Surrogate-model predictions for real and hypothetical materials.

When WIr3 on top of Si(111), with segregated In is calculated with ML-r2SCAN meta-GGA, the specific interface energy γ_i is 0.35 J/m2. When amorphous Ni69Si22Zr9 is calculated with ML-r2SCAN meta-GGA (remark: a learned potential made the glass), the formation energy per atom is -0.41 eV/atom. We ran ML-r2SCAN meta-GGA on the (100) surface of Sr2AcAlO5 (I4/mcm) and found that its surface energy is 1.16 J/m2. When Ca6Pd4O13 (P4/mmm) is calculated with ML-r2SCAN meta-GGA, the estimated energy gap is 0.00 eV. We ran ML-r2SCAN+rVV10 on Pd(111) on TaN-ended TaN(0001) (ε-TaN structure) (remark: this method failed a lab check) and found that its separation work is 2.57 J/m2. We ran ML-r2SCAN meta-GGA on Lu3Pd on amorphous HfO2 (remark: a learned potential made the glass) and found that its unrelaxed W_ad is 3.90 J/m2. We ran ML-r2SCAN meta-GGA on non-crystalline As42Se36Te22 (remark: a learned potential made the glass) and found that its static relative permittivity is 15.6. When the In0.5Ga0.5As/Al0.5Ga0.5As heterojunction grown on GaAs(001) is calculated with ML-HSE06 + spin-orbit coupling (remark: this method failed a lab check), the ΔE_v (first layer relative to the second layer) is 0.46 eV. When a V_Ag^{0} center in ε′-Mg54Ag17 (in the silver-rich limit) is calculated with ML-r2SCAN meta-GGA, the E_f is 0.74 eV. We ran ML-r2SCAN+rVV10 with HSE06 band edges on an Os(0001)/ZrO2(100) (polar orthorhombic hafnia type) stack and found that its n-type Schottky barrier is 1.98 eV. We ran an ML model of the study of adsorption in HSE06 (starting from r2SCAN+rVV10's structures) on the (102) surface of MgGeAsP (I212121) and found that its CO adsorption energy (HSE06) is -0.46 eV. We ran ML-r2SCAN+rVV10 on amorphous Zr51Ta44Ti5 oxide (remark: a learned potential made the glass) and found that its density (d) is 6.59 g/cm3.